{"compound": "Ce2Lu2Te6O", "space_group": "R3m", "method": "ML-r2SCAN meta-GGA", "average volume per atom [A^3/atom]": 32}